Estimated by a model fitted to DFT

Compound	Symmetry	Case	Method	Result
silicon	-	one Pt atom in place of a host Si atom with a single Au atom replacing Si as its nearest neighbour	ML-estimated HSE06	charge-conserving binding energy for Au_Si(-1) + Pt_Si(-1) → Au_Si–Pt_Si(-2) 1.39 eV
zinc-blende ZnS	F-43m	first-neighbour pair formed by an interstitial Cu atom and the Na_Zn substitutional defect	ML-predicted HSE06	binding energy for Na_Zn(-1) + Cu_i(+1) → Na_Zn–Cu_i(0) 0.77 eV
beta-Ga2O3	C2/m	C occupying one Ga site and the Mg_Ga substitutional defect on neighbouring sites	ML-HSE06	binding energy in the neutral charge state 4.1 eV
cubic CaF2	-	interstitial H directly beside substitutional Cd on the Ca site	ML-estimated HSE06	binding energy for all-neutral constituents 0.3 eV
diamond-cubic Ge	Fd-3m	vanadium (V, which isn't a vacancy) on Ge's site next to interstitial O	estimated HSE06	binding energy (positive if they attract) (vanadium_Ge(-1) + O_i(0) → vanadium_Ge–O_i(-1)) 0.51 eV
cubic BN	-	F interstitial as a nearest neighbour of Re substituting for B	ML-predicted HSE06	energy released by the reaction Re_B(0) + F_i(-1) → Re_B–F_i(-1) 1.27 eV
2H-WSe2	-	first-neighbour pair formed by Ge on the W sublattice and a single La atom replacing W	surrogate HSE06	binding energy (positive if they attract) (Ge_W(0) + La_W(0) → Ge_W–La_W(0)) 0.67 eV
bixbyite Sc2O3	-	Ge on Sc's site next to W on Sc's site	estimated HSE06	binding energy associated with Ge_Sc(+1) + W_Sc(+3) → Ge_Sc–W_Sc(+4) -0.2 eV
zircon, ZrSiO4	-	nearest-neighbor pair of a Te_O substitution and C replacing a Zr atom	estimated HSE06	Fermi-level-dependent binding energy at mid-gap 2.41 eV
rutile SnO2	-	complex of interstitial hydrogen and a nitrogen interstitial	surrogate HSE06	binding energy with pair and constituents neutral 2.06 eV
bulk 2H-WS2	-	Be on W's site next to Cl on S's site	ML-estimated HSE06	binding energy of the complex formed via Be_W(-1) + Cl_S(+1) → Be_W–Cl_S(0) 1.42 eV
zinc-blende Si0.5Ge0.5	F-43m	vanadium incorporated on the silicon sublattice next to zirconium incorporated on the germanium sublattice, an ordered alloy	ML-estimated DFT-HSE06	binding energy Eb (Fermi level at the conduction band minimum, isolated defects minus complex) 0.3 eV
α-stannous oxide	P4/nmm	defect pair of interstitial hydrogen and interstitial vanadium	ML-predicted HSE06	pairing energy (Hᵢ⁺ + vanadiumᵢ⁺ -> (Hᵢ-vanadiumᵢ)²⁺, > 0 is attractive) 0.24 eV
wurtzite ZnO	-	Te_O substitutional defect immediately neighbouring H at an interstitial site	surrogate HSE06	binding energy (positive if they attract) (Te_O(0) + H_i(+1) → Te_O–H_i(+1)) 0.17 eV
polar orthorhombic HfO2	-	In_Hf-K_i pair	estimated HSE06	pair binding energy (In_Hf(-1) + K_i(-1) → In_Hf–K_i(-2)) 0.39 eV
zinc-blende CdTe	-	complex of a Sn_Cd substitution and an extra, interstitial potassium atom	ML-estimated HSE06	reaction energy gain for Sn_Cd(0) + K_i(+1) → Sn_Cd–K_i(+1) 0.23 eV